Estimated by a model fitted to DFT

estimated DFT-HSE06 run on Ge, F interstitial neighboring K at a substitutional site (F(i)–K(Ge)) finished: binding energy (positive if they attract) (K_Ge(-1) + F_i(-1) → K_Ge–F_i(-2)) = 0.97 eV
ML-predicted DFT-HSE06 run on monoclinic ZrO2 (P21/c), Si on O's site next to Si on Zr's site finished: binding energy (positive if they attract) (between neutral defects) = 2.32 eV
ML-predicted DFT-HSE06 run on cuprite Cu2O, Co interstitial neighboring Mg replacing Cu (Co(i)–Mg(Cu)) finished: binding energy (positive if they attract) (Mg_Cu(0) + Co_i(0) → Mg_Cu–Co_i(0)) = 0.87 eV
estimated DFT-HSE06 run on CuAu-I ordered InGaAs2 (P-4m2), Hf on Ga's site next to I on As's site, an ordered alloy finished: binding energy (positive if they attract) (Hf_Ga(+1) + I_As(+2) + 2 e⁻ → Hf_Ga–I_As(+1)) = -0.22 eV
ML-DFT-HSE06 run on cubic ZnS, Mo replacing Zn neighboring F replacing S (Mo(Zn)–F(S)) finished: binding energy (positive if they attract) (between neutral defects) = 1.06 eV
ML-DFT-HSE06 run on AlAs, As vacancy neighboring Sr replacing Al (V(As)–Sr(Al)) finished: binding energy (positive if they attract) (Sr_Al(-1) + v_As(0) → Sr_Al–v_As(-1)) = 1.54 eV
surrogate DFT-HSE06 run on alpha-quartz SiO2 (P3221), Cu on Si's site next to Zr on Si's site finished: binding energy (positive if they attract) (Cu_Si(-3) + Zr_Si(0) → Cu_Si–Zr_Si(-3)) = 0.4 eV
surrogate DFT-HSE06 run on beta-Ga2O3 (C2/m), Mo on Ga's site next to Zr on Ga's site finished: binding energy (positive if they attract) (Mo_Ga(0) + Zr_Ga(+1) → Mo_Ga–Zr_Ga(+1)) = 0.08 eV
ML-DFT-HSE06 run on HfZrO4 (Pc), W replacing Zr neighboring Sc replacing Hf (W(Zr)–Sc(Hf)), an ordered alloy finished: binding energy (positive if they attract) (Fermi level at mid-gap) = 0.49 eV
surrogate DFT-HSE06 run on diamond cubic Si (Fd-3m), Ag on Si's site next to Se on Si's site finished: binding energy (positive if they attract) (Ag_Si(0) + Se_Si(+1) → Ag_Si–Se_Si(+1)) = 1.76 eV
ML-predicted DFT-HSE06 run on AlN, S replacing N neighboring Cl replacing N (S(N)–Cl(N)) finished: binding energy (positive if they attract) (Fermi level at mid-gap) = -0.95 eV
ML-estimated DFT-HSE06 run on sapphire (Al2O3), O self-interstitial neighboring Zn replacing Al (O(i)–Zn(Al)) finished: binding energy (positive if they attract) (between neutral defects) = 1.16 eV